crystal & space group & method & enthalpy of formation [eV per atom] \\
\hline
Rb$_{2}$NiRh$_{2}$Se$_{6}$ & C2/m & ML-DFT (r2SCAN) & -0.73 \\